These notes report only estimates from a machine-learned model of what the named methods would give, not calculations or measurements. Some random noise has been added.

For a Bi–Pd defect pair (BiSi–PdSi) in diamond cubic Si (Fd-3m), the ML-predicted DFT-HSE06 complex binding energy for neutral defects (energy released on pairing) is 1.6 eV.
Entry for Ta on Si's site next to interstitial Nb in zinc-blende SiGe (F-43m, an ordered alloy): ML-predicted DFT-HSE06 binding energy of the complex (isolated defects minus complex) for neutral defects = 1.40 eV.
At the ML-predicted DFT-r2SCAN level, the impurity-modified work of separation for Hf(0001) on Fe2P-type Pd$_2$Si(11$\bar{2}$1) with Al at a coverage of 1/4 ML trapped beneath the film (remark: not checked against measurements) is about 3.2 J/m2.
If ML-predicted DFT-HSE06 is used for the hydrogen–hafnium complex (Hᵢ–Hfᵢ) in 2H-molybdenum disulfide (P6₃/mmc, No. 194), the resulting binding energy (positive if they attract) (between neutral defects) is about 1.19 eV.
If you need the binding energy (positive if they attract) (between neutral defects) for a vacancy of Te next to Cr on Cd's site in zinc-blende CdTe (F-43m), ML-predicted DFT-HSE06 gives 0.1 eV.
Estimated solute segregation energy (energy with the dopant at its preferred interface site less that with it in the semiconductor) for the Ta_i defect at the interface of Si(100) with an overlayer of Ta$_2$Si (remark: an idealized interface) (ML-predicted DFT-r2SCAN): -2.1 eV.
For the segregation energy (energy change on moving the dopant from inside the semiconductor to its most stable interface site) for one C atom in an interstitial position sitting between the ZrMo$_2$ film and the Si(110) surface (remark: an idealized interface), the ML-predicted DFT-r2SCAN value is -2.5 eV.
As for TaN(110) (rock salt type) covered first with 1.38 ML of N and then with Sn(100) (remark: this method has passed no lab check, and failed one on pairs that react), the work of adhesion (energy per area to part the interface into relaxed surfaces, leaving the impurity where the energy is lower) with ML-predicted r2SCAN+rVV10 comes out at 0.8 J/m2.
What does ML-predicted r2SCAN+rVV10 give for the interfacial work of separation (both surfaces relaxed, impurity retained by the one that binds it more strongly) of the Ta(110)/B-type pentoxide-type Ta$_2$O$_5$(100) stack with 1.4e15 Zr atoms per square centimetre between the layers (remark: this method failed a lab check: a work of adhesion's change between two substrates)? about 3.01 J/m2.
For substitutional Te on the Si site at the boundary between Si(111) and a film of Rh$_2$Si (remark: an idealized interface), the segregation energy (minimum dopant energy over interface sites minus its energy within the semiconductor) at the ML-predicted DFT-r2SCAN level of theory is -1.9 eV.
The ML-predicted DFT-HSE06 prediction for the binding energy (energy released on pairing) for neutral defects of $\mathrm{Cl_{P}}$-$\mathrm{Se_{P}}$ in 3C-GaP is 0.3 eV.
The value we adopt for the ML-predicted DFT-r2SCAN interfacial work of separation (both surfaces relaxed, impurity retained by the one that binds it more strongly) of Cd(0001)/B-terminated aluminium diboride-type AlB$_2$(0001) with F at a coverage of 1 ML between film and substrate (remark: not checked against measurements) is 0.3 J/m2.
Method: ML-predicted DFT-HSE06; property: total binding energy (neutral cluster relative to all its separate neutral parts, positive if bound); structure: a complex of one vacancy and two Be and one In on adjoining lattice sites in germanium (Ge); value: 2.4 eV.
Method: ML-predicted r2SCAN+rVV10; property: interfacial work of separation (both surfaces relaxed, impurity retained by the one that binds it more strongly); structure: B-terminated aluminium diboride-type ZrB$_2$(0001) coated with RuAl(110), with an amount of O equivalent to 0.69 ML at the boundary (remark: this method has passed no lab check, and failed one on pairs that react); value: about 1.71 J/m2.
We consider an extra Ti atom between lattice sites placed at the Pt-on-Si(110) interface (remark: an idealized interface), for which the ML-predicted DFT-r2SCAN segregation energy per dopant atom is about -3.13 eV.
If ML-predicted DFT-HSE06 is used for a pair made of vanadium at the Mo position and Au at the Mo position in molybdenite (MoS2) (P63/mmc, hexagonal), the resulting binding energy (positive if they attract) (between neutral defects) is 0.00 eV.
